# Predictions of a model fitted to DFT for possibly hypothetical materials (not calculations)

When amorphous Si64Hf22Al14 oxynitride with 13% N is calculated with ML-r2SCAN+rVV10 (remark: a learned potential made the glass), the formation energy is -2.86 eV/atom.

When melt-quenched amorphous AlHfOxNy (Al:Hf = 80:20, O:N = 95:5) is calculated with ML-r2SCAN+rVV10 (remark: a learned potential made the glass), the formation energy is -3.22 eV/atom.